compound & space group & system & theory & remark & result \\
\hline
MoSe$_{2}$ monolayer on an In (001) electrode & - & - & ML-r²SCAN+rVV10 & - & ideal work of separation (unrelaxed) 0.41 J m⁻² \\
monoclinic As$_{3}$PSe$_{2}$S$_{6}$ & #12 & antisite arsenic on the sulfur sublattice (As$_\text{S}$) & an ML model of the study of a defect (r²SCAN+rVV10, against HSE06's band edges) & further charges may be stable & formation energy of the defect with the Fermi level at mid-gap, under growth conditions that favour it 1.09 eV \\
interface between Hf$_{3}$Co and a-HfO$_{2}$ & - & - & ML-DFT-r2SCAN & a learned potential made the glass; this method failed a lab check & metal gate effective work function 3.48 eV \\
tetragonal Zr$_{2}$NiIr & #123 & - & ML-r²SCAN, quasi-harmonic to first order & - & r2SCAN-calculated average linear thermal expansivity at T = 300 K 9.3 10⁻⁶/K \\
monoclinic Sr$_{2}$LaZr$_{2}$Ag$_{4}$Ru & #7 & - & ML-DFT-r2SCAN & - & bulk modulus B$_{0}$ 58 GPa \\
rhombohedral Au$_{2}$AlO$_{2}$ & #166 & Al–Au antisite pair, charge: 0 & ML-DFT-r2SCAN & - & total energy change on exchanging the positions of two nearby atoms 5.57 eV \\
tetragonal La$_{2}$AuIr$_{7}$ & #115 & - & ML-DFT-r2SCAN & - & plasma frequency 3.01 eV \\
amorphous Al$_{2}$O$_{3}$-MgO-TiO$_{2}$-SiO$_{2}$ (25.8 mol% Al$_{2}$O$_{3}$, 17.6 mol% TiO$_{2}$ and 15.1 mol% SiO$_{2}$, balance MgO) & - & - & ML-r²SCAN+rVV10 & a learned potential made the glass & formation energy -3.12 eV atom⁻¹ \\
NaLi3Ti2O6 & C2/m & - & ML-DFT-HSE06 & - & estimated bandgap 4.76 eV \\
monoclinic Ti$_{2}$Pd$_{3}$Ru$_{4}$ & #12 & - & ML-DFT-r2SCAN & - & estimated bandgap 0.00 eV \\
CsAgS & P63/mmc & - & ML-DFT-HSE06 & - & estimated bandgap 1.61 eV \\
amorphous Ta48Si42Ti10 oxide & - & - & ML-DFT-HSE06 & a learned potential made the glass & estimated E$_{gap}$ (incl. tail states) 4.78 eV \\